1. a-Ge4Sb4Te87Se5: ML-r²SCAN+rVV10 (remark: a learned potential made the glass) Young modulus 19 GPa
2. amorphous Ni75Si25 oxynitride with 22% N: ML-r²SCAN+rVV10 (remark: a learned potential made the glass) Young modulus 106 GPa
3. a-Ge38Si13S49: ML-r²SCAN+rVV10 (remark: a learned potential made the glass) Young modulus 30 GPa
4. a-Al10Si4Te64S22: ML-r²SCAN+rVV10 (remark: a learned potential made the glass) Young modulus 20 GPa
5. a-Zr41C42H17 (density 1.965 g/cm³): ML-r²SCAN+rVV10 (remark: a learned potential made the glass) Young modulus 137 GPa
6. a-La0.52Al0.48O0.061N0.959: ML-r²SCAN+rVV10 (remark: a learned potential made the glass) Young modulus 99 GPa
7. W61Cu39 metallic glass: ML-DFT (r2SCAN) (remark: a learned potential made the glass; the modulus is about 15% above a fully relaxed glass's) Young modulus 171 GPa
8. a-Ag29Sb52Te19: ML-r²SCAN+rVV10 (remark: a learned potential made the glass) Young modulus 36 GPa
9. a-Ge18Te36Se46: ML-r²SCAN+rVV10 (remark: a learned potential made the glass) Young modulus 16 GPa
10. Co87Ta5Nb4Zr4 metallic glass: ML-DFT (r2SCAN) (remark: a learned potential made the glass; the modulus is about 15% above a fully relaxed glass's) Young modulus 158 GPa
11. amorphous 37Ga2O3·63ZnO: ML-r²SCAN+rVV10 (remark: a learned potential made the glass) Young modulus 98 GPa
12. amorphous Au60Al40 oxide: ML-r²SCAN+rVV10 (remark: a learned potential made the glass) Young modulus 78 GPa
13. amorphous 49.3In2O3·44.8SnO2·6MgO: ML-r²SCAN+rVV10 (remark: a learned potential made the glass) Young modulus 114 GPa
14. amorphous 58ZnO·28GeO2·14WO3: ML-r²SCAN+rVV10 (remark: a learned potential made the glass) Young modulus 72 GPa
15. Ta35W25Sc19P21 metallic glass: ML-DFT (r2SCAN) (remark: a learned potential made the glass; the modulus is about 15% above a fully relaxed glass's) Young modulus 158 GPa
16. amorphous Cu58Ge14Te28: ML-r²SCAN+rVV10 (remark: a learned potential made the glass) Young modulus 46 GPa
17. amorphous Bi62Zr23Ta15 oxide: ML-r²SCAN+rVV10 (remark: a learned potential made the glass) Young modulus 64 GPa
18. a-As28Te26Se46: ML-r²SCAN+rVV10 (remark: a learned potential made the glass) Young modulus 16 GPa
19. a-Hf0.65Si0.31La0.04O1.644N0.224: ML-r²SCAN+rVV10 (remark: a learned potential made the glass) Young modulus 124 GPa
20. La71Zr17B12 metallic glass: ML-DFT (r2SCAN) (remark: a learned potential made the glass; the modulus is about 15% above a fully relaxed glass's) Young modulus 31 GPa
21. amorphous Ni86P14 oxide: ML-r²SCAN+rVV10 (remark: a learned potential made the glass) Young modulus 95 GPa
22. amorphous Lu43Sn22W19In16 oxide: ML-r²SCAN+rVV10 (remark: a learned potential made the glass) Young modulus 99 GPa
23. amorphous 31Al2O3·24B2O3·45SiO2: ML-r²SCAN+rVV10 (remark: a learned potential made the glass) Young modulus 70 GPa
24. Fe50Pb21B29 metallic glass: ML-DFT (r2SCAN) (remark: a learned potential made the glass; the modulus is about 15% above a fully relaxed glass's) Young modulus 85 GPa